Estimates for ideal, clean interfaces

ML-predicted r2SCAN+rVV10 gives the Pt (111) [Fm-3m]/TiGe2 (010) [Fddd] interface a W_sep of 3.77 J m⁻².